Output of a DFT surrogate for real and hypothetical materials.

Compound	Space group	Case	Theory	Remark	Result
Li2ZnSnSe4	Pmn21	-	ML-r²SCAN	-	estimated band gap 1.75 eV
PbCu7In8Se16	I-4	(112) surface	ML-r²SCAN	-	surface energy 0.36 J/m²
monoclinic Ba₂Bi₂O₅(100)/rhombohedral KPrS₂(0001) heterojunction	-	-	ML-r²SCAN+rVV10 with HSE06 band edges	4f levels left out	valence offset (film less substrate) -0.89 eV
Ag₂HgO₂	P2₁/c	(011) surface	ML-r²SCAN+rVV10	-	ionization potential 5.53 eV